Rb₃Ba₂Mg₄Ag₉Te₁₂ in P2₁/c was studied in ML-DD-RSH-CAM with spin-orbit coupling, where its estimated band-gap energy equals 2.0 eV.
Within ML-HSE, KLi₂TaSi₄O₁₂ in C2 is found to have an estimated band-gap energy of 6.4 eV.